According to ML-r2SCAN+rVV10, V2CdSe6 in bilayer form (remark: this method failed a lab check) has a work of separation of 0.354 J/m².
According to ML-r2SCAN+rVV10, AlI3 in bilayer form (remark: this method failed a lab check) has a work of separation of 0.166 J/m².
At the ML-r2SCAN+rVV10 level, NiTe5 in bilayer form (remark: this method failed a lab check) shows a work of separation of 0.438 J/m².
According to ML-r2SCAN+rVV10, MnSe2 in bilayer form (remark: this method failed a lab check) has a work of separation of 0.316 J/m².
According to ML-r2SCAN+rVV10, MnAs2Te4 in bilayer form (remark: this method failed a lab check) has a work of separation of 0.332 J/m².
According to ML-r2SCAN+rVV10, bilayer LiOH (remark: this method failed a lab check) has a work of separation of 0.307 J/m².
According to ML-r2SCAN+rVV10, bilayer NiNb2 (remark: this method failed a lab check) has a work of separation of 0.387 J/m².
At the ML-r2SCAN+rVV10 level, AgAlP2Se6 in bilayer form (remark: this method failed a lab check) shows a work of separation of 0.257 J/m².